Estimates for ideal, clean interfaces

- TmTl (110) [Pm-3m]/CoSn (20-21) [P6/mmm] interface: ML-r2SCAN+rVV10 ideal work of separation (W$_{sep}$) 2.2 J m-2
- Ir (110) [Fm-3m]/SiS$_{2}$ (100) [Ibam] interface: ML-r2SCAN+rVV10 (remark: this method failed a lab check: work of separation) ideal work of separation (W$_{sep}$) 1.1 J m-2
- Nb$_{2}$AlC (0001) [P6$_{3}$/mmc]/SrHg (110) [Pm-3m] interface: ML-r2SCAN+rVV10 ideal work of separation (W$_{sep}$) 2.3 J m-2
- Pm-3m ZrRh3(110) on Cmcm SrSn(111): ML-r2SCAN+rVV10 ideal work of separation (W$_{sep}$) 2.9 J m-2